formula  symmetry  method  α (VB spin splitting) [eV Å]
Rb4NpI3  Cmmm  ML-r2SCAN with spin–orbit coupling  0.0000
SrGa2Sb4S10  Cccm  ML-r2SCAN with spin–orbit coupling  0.0000
Cs3Bi7Te3Se9  Cm  ML-r2SCAN with spin–orbit coupling  0.4360
mercury(II) chloride  C2/c  ML-r2SCAN with spin–orbit coupling  0.0000